Estimates for ideal, clean interfaces

At the surrogate r2SCAN+rVV10 level, Ni(111) deposited on YPO4(100) (remark: this method failed a lab check: a work of adhesion's change between two substrates) shows a work of separation W_sep of 0.9 J/m².
At the surrogate r2SCAN+rVV10 level, hexagonal Be(10-10) grown on monoclinic Te2O5(001) (remark: this method failed a lab check: work of separation) shows a work of separation W_sep of 2.08 J/m².
According to surrogate r2SCAN+rVV10, tetragonal V3B2(201) grown on rhombohedral Sr2NBr(10-14) (remark: this method failed a lab check: work of separation) has a work of separation W_sep of 1.43 J/m².
According to surrogate r2SCAN+rVV10, cubic RbCaF3(110) grown on cubic K2S(110) has a work of separation W_sep of 0.5 J/m².
According to surrogate r2SCAN+rVV10, Fm-3m CoSi2(110) on I4/mmm Ba4Sb2O(101) (remark: this method failed a lab check: work of separation) has a work of separation W_sep of 1.31 J/m².
At the surrogate r2SCAN+rVV10 level, Im-3m Nb(110) on P63/mmc Cr2AlC(0001) shows a work of separation W_sep of 5 J/m².
At the surrogate r2SCAN+rVV10 level, trigonal GaAsO4(0001) grown on trigonal MgAl2C2(0001) shows a work of separation W_sep of 1.74 J/m².
According to surrogate r2SCAN+rVV10, R-3c Zr3O(0001) on P-3m1 BaMg2Sb2(0001) (remark: this method failed a lab check: work of separation) has a work of separation W_sep of 1.72 J/m².
At the surrogate r2SCAN+rVV10 level, orthorhombic NiSb2(010) grown on monoclinic As2Se3(010) (remark: this method failed a lab check: work of separation) shows a work of separation W_sep of 0.33 J/m².
At the surrogate r2SCAN+rVV10 level, R-3m NaRhO2(0001) on P63/mmc WS2(0001) shows a work of separation W_sep of 0.69 J/m².
At the surrogate r2SCAN+rVV10 level, Fm-3m KCl(110) on I-42d AgAlSe2(101) shows a work of separation W_sep of 0.59 J/m².
At the surrogate r2SCAN+rVV10 level, CuAu(101) deposited on Sc-terminated ScB2(11−21) (remark: this method has passed no lab check, and failed one on pairs that react) shows a work of separation W_sep of 2.38 J/m².
At the surrogate r2SCAN+rVV10 level, trigonal Ta2C(10-10) grown on monoclinic Pd5B2(201) shows a work of separation W_sep of 4.68 J/m².
According to surrogate r2SCAN+rVV10, hexagonal MgB2(0001) grown on trigonal SrMg2N2(0001) (remark: this method failed a lab check: work of separation) has a work of separation W_sep of 2.81 J/m².
According to surrogate r2SCAN+rVV10, Pm-3m NdZn(111) on R-3m Ca2PI(10-14) (remark: this method failed a lab check: work of separation) has a work of separation W_sep of 1.06 J/m².
At the surrogate r2SCAN+rVV10 level, hexagonal Ti2GaN(0001) grown on trigonal GaAsO4(01-12) (remark: this method failed a lab check: work of separation) shows a work of separation W_sep of 5.14 J/m².
At the surrogate r2SCAN+rVV10 level, cubic YH2(111) grown on cubic HgPo(100) shows a work of separation W_sep of 1.83 J/m².
According to surrogate r2SCAN+rVV10, Ca(001) deposited on V2C(111) (remark: this method has passed no lab check, and failed one on pairs that react) has a work of separation W_sep of 2.09 J/m².
According to surrogate r2SCAN+rVV10, Pm-3m TlCl(110) on Fm-3m LiBr(110) has a work of separation W_sep of 0.61 J/m².
According to surrogate r2SCAN+rVV10, tetragonal LaCuOSe(102) grown on tetragonal ThOS(001) has a work of separation W_sep of 1.01 J/m².
At the surrogate r2SCAN+rVV10 level, hexagonal VB2(10-12) grown on cubic SiC2N4(100) (remark: this method failed a lab check: work of separation) shows a work of separation W_sep of 1.56 J/m².
At the surrogate r2SCAN+rVV10 level, cubic Cr3Si(110) grown on orthorhombic HfGe2(010) shows a work of separation W_sep of 4.32 J/m².
At the surrogate r2SCAN+rVV10 level, hexagonal Hf(0001) grown on rhombohedral ZnPtF6(01-12) (remark: this method failed a lab check: work of separation) shows a work of separation W_sep of 6.58 J/m².
At the surrogate r2SCAN+rVV10 level, cubic PtAl(100) grown on tetragonal Ta5Si3(110) shows a work of separation W_sep of 3.61 J/m².